ML-r2SCAN+rVV10 predicts that a (010)-oriented surface of Fr4 Sr1 Te4 Zn1 (I222) has a surface energy of 0.20 J/m².
ML-r2SCAN meta-GGA predicts that CaHfMgZrSc4N8 (P21/c) has a shear modulus of 154 GPa.
ML-r2SCAN with HSE06's shift predicts that amorphous Zr0.37Al0.27Sr0.19Si0.17O0.769N0.604 (remark: a learned potential made the glass; this method failed a lab check) has an estimated Tauc gap of 3.62 eV.
ML-r2SCAN meta-GGA gives Ba1 Mo2 O11 Se2 (Cmc21) a static permittivity of 13.3.
ML-r2SCAN meta-GGA gives ordered K0.75Na0.25H (Pm-3m) (at 300 K) an isotopically pure lattice thermal conductivity of 3.4 W/(m K).
ML-r2SCAN meta-GGA gives a (102)-oriented surface of In3 Ir1 Y4 (P4/mmm) a work function of 3.48 eV.
ML-r2SCAN meta-GGA predicts that the (001) surface of YZnGa3Cu12 (Pm) has a surface energy of 1.30 J/m².
ML-r2SCAN meta-GGA gives Pt1 Sn2 Y3 (Pnma) a shear modulus of 38.0 GPa.
ML-r2SCAN meta-GGA predicts that B1 Ca1 Ga2 Ir2 (P4/mmm) has a shear modulus of 87 GPa.
ML-r2SCAN meta-GGA predicts that B1 Ga1 Li2 O4 (P21/c) has an electronic permittivity of 2.65.
ML-r2SCAN+rVV10 predicts that Co(0001) on Ta2C(0001) (anti-CdI2 structure) (remark: this method failed a lab check) has a work of separation of 5.37 J/m².
ML-r2SCAN meta-GGA gives a (100)-oriented surface of Al1 Cd1 In1 Te4 (I-4) an ionization potential of 5.58 eV.
ML-r2SCAN+rVV10 gives Mg2BeZnSe4 (I-42m) a mean lattice thermal conductivity with one isotope of each element at 300 K by the Boltzmann equation in r2SCAN of 14.2 W/(m K).
ML-HSE06 with spin-orbit coupling where it matters, averaged at 300 K, over all directions gives As2 In15 P13 Sr7 (P3m1) (carriers: holes) a mean hole mass in HSE06 of 0.285 mₑ.
ML-r2SCAN with HSE06 band edges predicts that Mn(Sc) in O9 Sc2 Te3 (P4122) (in the growth that favours it most) (remark: further charges may be stable) has a formation energy with Fermi level in mid gap of 0.20 eV.
ML-r2SCAN+rVV10 predicts that Na1 Se3 Sn1 Y1 (P21/m) has an estimated band gap of 1.44 eV.